* cubic Ir (Fm3̄m, No. 225), isolated Rh solute atom: ML-r²SCAN heat of solution from its element -0.09 eV